Machine-learning estimates, not calculations

Crystal	Theory	Remark	Work of separation W_sep [J/m²]
orthorhombic K2S3(100)/half-Heusler VFeSb(110) interface	estimated r²SCAN+rVV10	-	2.2
P-6m2 ZrTe(11-20) on Pn-3m SiC2N4(110)	estimated r²SCAN+rVV10	this method failed a lab check: work of separation	0.9